an ML model of a dielectric-dependent hybrid + spin-orbit coupling gives the interface of β-Ga2O3 with β-Al0.5In0.5GaO3, coherently strained to (001)-oriented β-Al0.5Ga1.5O3 (remark: this method failed a lab check) a valence-band offset (β-Ga2O3 minus β-Al0.5In0.5GaO3) of -0.29 eV.

an ML model of a dielectric-dependent hybrid + spin-orbit coupling gives the interface of NaSbO3 with La0.5Y0.5Al0.75Lu0.25O3, coherently strained to (001)-oriented KTa0.75Nb0.25O3 (remark: this method failed a lab check) a valence-band offset (NaSbO3 minus La0.5Y0.5Al0.75Lu0.25O3) of -0.73 eV.

an ML model of a dielectric-dependent hybrid + spin-orbit coupling gives β-Al0.75In0.25GaO3/β-Al1.5In0.25Ga0.25O3 on β-Al0.25Ga1.75O3(010) (remark: this method failed a lab check) a valence-band offset (β-Al0.75In0.25GaO3 minus β-Al1.5In0.25Ga0.25O3) of 0.22 eV.

an ML model of a dielectric-dependent hybrid + spin-orbit coupling predicts that the interface of PbTiO3 with Sr0.5Ca0.5Zr0.75Ti0.25O3, coherently strained to (001)-oriented PbSn0.5Ti0.5O3 (remark: this method failed a lab check) has a valence-band offset (PbTiO3 minus Sr0.5Ca0.5Zr0.75Ti0.25O3) of 1.43 eV.

an ML model of a dielectric-dependent hybrid + spin-orbit coupling predicts that the interface of Ba0.5Sr0.5Sn0.25Ge0.75O3 with YScO3, coherently strained to (001)-oriented NaTaO3 (remark: this method failed a lab check) has a valence-band offset (Ba0.5Sr0.5Sn0.25Ge0.75O3 minus YScO3) of -0.16 eV.

an ML model of a dielectric-dependent hybrid + spin-orbit coupling gives the interface of β-AlIn0.5Ga0.5O3 with β-Al1.5In0.25Ga0.25O3, coherently strained to (001)-oriented β-Al1.25In0.5Ga0.25O3 (remark: this method failed a lab check) a valence-band offset (β-AlIn0.5Ga0.5O3 minus β-Al1.5In0.25Ga0.25O3) of 0.30 eV.

an ML model of a dielectric-dependent hybrid + spin-orbit coupling gives the interface of SrSn0.25Ti0.75O3 with YIn0.75Lu0.25O3, coherently strained to (001)-oriented KTaO3 (remark: this method failed a lab check) a valence-band offset (SrSn0.25Ti0.75O3 minus YIn0.75Lu0.25O3) of -0.18 eV.

an ML model of a dielectric-dependent hybrid + spin-orbit coupling predicts that LaGaO3/LaAl0.75Lu0.25O3 on BaZr0.25Ti0.75O3(001) (remark: this method failed a lab check) has a valence-band offset (LaGaO3 minus LaAl0.75Lu0.25O3) of -0.23 eV.

an ML model of a dielectric-dependent hybrid + spin-orbit coupling gives the interface of KNb0.5Sb0.5O3 with BaHf0.75Sn0.25O3, coherently strained to (001)-oriented SrZrO3 (remark: this method failed a lab check) a valence-band offset (KNb0.5Sb0.5O3 minus BaHf0.75Sn0.25O3) of 0.25 eV.

an ML model of a dielectric-dependent hybrid + spin-orbit coupling gives the interface of LaScO3 with KTa0.75Sb0.25O3, coherently strained to (001)-oriented GdScO3 (remark: this method failed a lab check) a valence-band offset (LaScO3 minus KTa0.75Sb0.25O3) of 0.39 eV.

an ML model of a dielectric-dependent hybrid + spin-orbit coupling predicts that the interface of NaTa0.25Sb0.75O3 with BaSnO3, coherently strained to (001)-oriented Ba0.5Sr0.5HfO3 (remark: this method failed a lab check) has a valence-band offset (NaTa0.25Sb0.75O3 minus BaSnO3) of 0.19 eV.

an ML model of a dielectric-dependent hybrid + spin-orbit coupling predicts that the interface of PbZr0.25Ti0.75O3 with Sr0.5Pb0.5ZrO3, coherently strained to (001)-oriented SrZr0.5Sn0.5O3 (remark: this method failed a lab check) has a valence-band offset (PbZr0.25Ti0.75O3 minus Sr0.5Pb0.5ZrO3) of 0.02 eV.

an ML model of a dielectric-dependent hybrid + spin-orbit coupling gives the interface of Sr0.5Pb0.5Ti0.75Ge0.25O3 with Ba0.5Pb0.5HfO3, coherently strained to (001)-oriented Ba0.5Pb0.5HfO3 (remark: this method failed a lab check) a valence-band offset (Sr0.5Pb0.5Ti0.75Ge0.25O3 minus Ba0.5Pb0.5HfO3) of 0.34 eV.

an ML model of a dielectric-dependent hybrid + spin-orbit coupling predicts that the interface of La0.5Bi0.5Ga0.75Sc0.25O3 with Ba0.5Pb0.5TiO3, coherently strained to (001)-oriented CaTiO3 (remark: this method failed a lab check) has a valence-band offset (La0.5Bi0.5Ga0.75Sc0.25O3 minus Ba0.5Pb0.5TiO3) of -0.30 eV.

an ML model of a dielectric-dependent hybrid + spin-orbit coupling predicts that PbSnO3/AgTa0.5Sb0.5O3 on NaTa0.5Sb0.5O3(001) (remark: this method failed a lab check) has a valence-band offset (PbSnO3 minus AgTa0.5Sb0.5O3) of 0.23 eV.

an ML model of a dielectric-dependent hybrid + spin-orbit coupling gives the interface of PbZr0.25Ge0.75O3 with SrSnO3, coherently strained to (001)-oriented SrTiO3 (remark: this method failed a lab check) a valence-band offset (PbZr0.25Ge0.75O3 minus SrSnO3) of 1.48 eV.

an ML model of a dielectric-dependent hybrid + spin-orbit coupling predicts that the interface of La0.5Y0.5Al0.25Ga0.75O3 with KTa0.75Nb0.25O3, coherently strained to (001)-oriented BaHf0.5Ge0.5O3 (remark: this method failed a lab check) has a valence-band offset (La0.5Y0.5Al0.25Ga0.75O3 minus KTa0.75Nb0.25O3) of -0.11 eV.

an ML model of a dielectric-dependent hybrid + spin-orbit coupling gives the interface of La0.5Y0.5Al0.75Sc0.25O3 with NaNbO3, coherently strained to (001)-oriented KTa0.5Nb0.5O3 (remark: this method failed a lab check) a valence-band offset (La0.5Y0.5Al0.75Sc0.25O3 minus NaNbO3) of -0.22 eV.

an ML model of a dielectric-dependent hybrid + spin-orbit coupling gives K0.5Na0.5TaO3/YSc0.75In0.25O3 on LaScO3(001) (remark: this method failed a lab check) a valence-band offset (K0.5Na0.5TaO3 minus YSc0.75In0.25O3) of 0.10 eV.

an ML model of a dielectric-dependent hybrid + spin-orbit coupling gives the interface of LaScO3 with PbSnO3, coherently strained to (001)-oriented KNbO3 (remark: this method failed a lab check) a valence-band offset (LaScO3 minus PbSnO3) of -0.50 eV.

an ML model of a dielectric-dependent hybrid + spin-orbit coupling predicts that β-Al0.5Ga1.5O3/β-Al1.25Ga0.75O3 on β-Ga2O3(−201) (remark: this method failed a lab check) has a valence-band offset (β-Al0.5Ga1.5O3 minus β-Al1.25Ga0.75O3) of 0.25 eV.

an ML model of a dielectric-dependent hybrid + spin-orbit coupling gives the interface of β-Al0.5In0.25Ga1.25O3 with β-Al1.25In0.5Ga0.25O3, coherently strained to (010)-oriented β-Al0.5Ga1.5O3 (remark: this method failed a lab check) a valence-band offset (β-Al0.5In0.25Ga1.25O3 minus β-Al1.25In0.5Ga0.25O3) of 0.24 eV.

an ML model of a dielectric-dependent hybrid + spin-orbit coupling predicts that the interface of BaHf0.5Ti0.5O3 with La0.5Y0.5LuO3, coherently strained to (001)-oriented BiScO3 (remark: this method failed a lab check) has a valence-band offset (BaHf0.5Ti0.5O3 minus La0.5Y0.5LuO3) of -0.59 eV.

an ML model of a dielectric-dependent hybrid + spin-orbit coupling predicts that the interface of SrTiO3 with YInO3, coherently strained to (001)-oriented K0.5Na0.5Ta0.75Nb0.25O3 (remark: this method failed a lab check) has a valence-band offset (SrTiO3 minus YInO3) of 0.15 eV.